Estimates for ideal, clean interfaces

Fm-3m Li2S(110) on R-3m BaSiF6(11-20) / ML-predicted r2SCAN+rVV10 / interfacial work of separation: 0.38 J m-2
hexagonal NbN (10-12) on cubic SrZrO3 (100) / ML-predicted r2SCAN+rVV10 (remark: this method failed a lab check: work of separation) / interfacial work of separation: 3.11 J m-2
YbPd (111) on BaCu2Se2 (101) / ML-predicted r2SCAN+rVV10 (remark: this method failed a lab check: work of separation) / interfacial work of separation: 1.74 J m-2
Th (110) on ZnO (10-10) / ML-predicted r2SCAN+rVV10 (remark: this method failed a lab check: work of separation) / interfacial work of separation: 2.23 J m-2
MgTiO3 (01-12) on RbAgO (110) / ML-predicted r2SCAN+rVV10 / interfacial work of separation: 0.62 J m-2
ZrCl2 (0001) on hexagonal CdSe (0001)A / ML-predicted r2SCAN+rVV10 / interfacial work of separation: 0.26 J m-2
ZrC (100) on Rb2SnCl6 (100) / ML-predicted r2SCAN+rVV10 (remark: this method failed a lab check: work of separation) / interfacial work of separation: 0.24 J m-2
Mo(110) on TiAl-ended Ti3AlC(111) (antiperovskite structure) / ML-predicted r2SCAN+rVV10 (remark: this method has passed no lab check, and failed one on pairs that react) / interfacial work of separation: 5.24 J m-2
TbMg (100) on MgCu2 (100) / ML-predicted r2SCAN+rVV10 / interfacial work of separation: 2.47 J m-2
LaTe (100) on AgInO2 (01-12) / ML-predicted r2SCAN+rVV10 (remark: this method failed a lab check: work of separation) / interfacial work of separation: 2.01 J m-2
MoP (10-10) on Ca3PN (100) / ML-predicted r2SCAN+rVV10 (remark: this method failed a lab check: work of separation) / interfacial work of separation: 2.04 J m-2
Zn (0001)/LaScO3 (001) interface / ML-predicted r2SCAN+rVV10 (remark: this method failed a lab check: a work of adhesion's change between two substrates) / interfacial work of separation: 0.87 J m-2
ScPt (110) on CsPbCl3 (110) / ML-predicted r2SCAN+rVV10 (remark: this method failed a lab check: work of separation) / interfacial work of separation: 1.07 J m-2
P4/mbm Hf3Ge2(111) on P-3m1 Sm2O2S(01-11) / ML-predicted r2SCAN+rVV10 (remark: this method failed a lab check: work of separation) / interfacial work of separation: 1.85 J m-2
YB2 (11-20) on CrB (010) / ML-predicted r2SCAN+rVV10 / interfacial work of separation: 3.98 J m-2
Pm-3m NbRh3(111) on Fm-3m LaH2(111) / ML-predicted r2SCAN+rVV10 / interfacial work of separation: 2.77 J m-2
YNiBi (100) on 4H SiC (10-10) / ML-predicted r2SCAN+rVV10 / interfacial work of separation: 2.46 J m-2
Pnma LaFeO3(100) on Fd-3m Si(100) / ML-predicted r2SCAN+rVV10 / interfacial work of separation: 2.13 J m-2
TaSb2 (10-1) on AgScO2 (11-20) / ML-predicted r2SCAN+rVV10 (remark: this method failed a lab check: work of separation) / interfacial work of separation: 0.65 J m-2
Pt3Ge2 (001) on Cu2GeTe3 (101) / ML-predicted r2SCAN+rVV10 / interfacial work of separation: 1.1 J m-2
Pm-3m LaPb3(110) on Pmmn TaNi3(001) / ML-predicted r2SCAN+rVV10 / interfacial work of separation: 2.54 J m-2
C2/m NbSb2(001) on Pnma BaI2(101) / ML-predicted r2SCAN+rVV10 (remark: this method failed a lab check: work of separation) / interfacial work of separation: 0.75 J m-2
Co2FeGa (111) on Ta2Se3 (10-1) / ML-predicted r2SCAN+rVV10 / interfacial work of separation: 1.65 J m-2
Fe (110)/NaF (110) interface / ML-predicted r2SCAN+rVV10 (remark: this method failed a lab check: a work of adhesion's change between two substrates) / interfacial work of separation: 0.81 J m-2
Pm-3m Ti3AlN(110) on F-43m AlAs(110) / ML-predicted r2SCAN+rVV10 (remark: this method failed a lab check: work of separation) / interfacial work of separation: 2.89 J m-2
TbHg (110) on Ni3C (11-23) / ML-predicted r2SCAN+rVV10 / interfacial work of separation: 3.46 J m-2
Sb(0001) on Al-ended Ti2AlC(0001) (211 MAX structure) / ML-predicted r2SCAN+rVV10 (remark: this method has passed no lab check, and failed one on pairs that react) / interfacial work of separation: 0.82 J m-2
CoGa3 (001) on NbO (100) / ML-predicted r2SCAN+rVV10 / interfacial work of separation: 3.57 J m-2
RuTe2 (100) on SrTe (100) / ML-predicted r2SCAN+rVV10 / interfacial work of separation: 0.56 J m-2
ZrAl3 (001) on FeP2 (010) / ML-predicted r2SCAN+rVV10 (remark: this method failed a lab check: work of separation) / interfacial work of separation: 2.39 J m-2
TbZn (110) on Fe2B (211) / ML-predicted r2SCAN+rVV10 / interfacial work of separation: 3.22 J m-2
Hf (10-10) on ZrNi3 (10-11) / ML-predicted r2SCAN+rVV10 / interfacial work of separation: 5.21 J m-2